Estimated by a model fitted to DFT

* Co-ended CoSi (111) (FeSi structure) with a Bi (0001) overlayer: ML-predicted r²SCAN+rVV10 (remark: this method has passed no lab check, and failed one on pairs that react) work of separation W_sep 0.99 J m⁻²
* Bi₂Ru₂O₇ (100) [Fd3̄m] on top of Ca₂Ta₂O₇ (100) [Fd3̄m]: ML-predicted r²SCAN+rVV10 (remark: this method failed a lab check: work of separation) work of separation W_sep 1.64 J m⁻²
* I-4 ZnIn2Se4(001) on Pnma SrHfO3(010): ML-predicted r²SCAN+rVV10 work of separation W_sep 1.15 J m⁻²
* Sr₂GeSe₄ (100) [Ama2] on top of Sc₂S₃ (001) [Fddd]: ML-predicted r²SCAN+rVV10 work of separation W_sep 0.66 J m⁻²
* Fm-3m Cu(100) on P42/mnm MgF2(110): ML-predicted r²SCAN+rVV10 (remark: this method failed a lab check: work of separation) work of separation W_sep 0.6 J m⁻²
* CuAu(101) on TaSi2(10−11) (C40 structure): ML-predicted r²SCAN+rVV10 (remark: this method has passed no lab check, and failed one on pairs that react) work of separation W_sep 2.75 J m⁻²
* RuAl(110) on Ni2B(112) (CuAl2 structure): ML-predicted r²SCAN+rVV10 (remark: this method has passed no lab check, and failed one on pairs that react) work of separation W_sep 4.37 J m⁻²
* Pm-3n Nb3Au(111) on Fm-3m Pt(111): ML-predicted r²SCAN+rVV10 work of separation W_sep 5.22 J m⁻²